Estimated by a model fitted to DFT

* InGaZnO4 (P2/m), Y substituting for Zn directly beside the Re-on-Ga substitution, an ordered alloy: estimated HSE06 (remark: shallow levels aren't counted) +4/+3 level relative to the VBM 1.45 eV
* β-Ga2O3, nearest-neighbour configuration of Y occupying one Ga site and Zn at a site normally held by Ga: surrogate HSE06 pair binding energy (Y_Ga(0) + Zn_Ga(+1) → Y_Ga–Zn_Ga(+1)) 0.1 eV